# Properties predicted by machine learning for materials that may not exist (not calculations)

[ML-DFT-r2SCAN] Ba3NaZr3C4N9 (space group No. 146): incompressibility = 84 GPa
[ML-DFT-PBEsol] RbRu5Ge (space group No. 123): incompressibility = 74 GPa
[ML-DFT-r2SCAN] Nb9B7 (space group No. 127): incompressibility = 254 GPa
[ML-DFT-r2SCAN] RbK3SnO4 (space group No. 2): incompressibility = 35.6 GPa
[ML-DFT-r2SCAN] LiNpO3 (space group P21/c): incompressibility = 93 GPa
[ML-DFT-r2SCAN] ordered V3Sn0.75Si0.25 (space group No. 47): incompressibility = 145 GPa
[ML-r2SCAN+rVV10] MgPt2Al2 (space group No. 164): incompressibility = 140 GPa
[ML-DFT-r2SCAN] RaLa4Si3O13 (space group P-3): incompressibility = 117 GPa
[ML-r2SCAN+rVV10] KReO2F4 (space group No. 71): incompressibility = 24.1 GPa
[ML-DFT-r2SCAN] Fe3Lu5O12 (space group No. 230): incompressibility = 150 GPa
[ML-DFT-r2SCAN] Ti43Nb7In7Fe2 (space group No. 163): incompressibility = 115 GPa
[ML-DFT-r2SCAN] Sc6Nb3C8 (space group No. 162): incompressibility = 184 GPa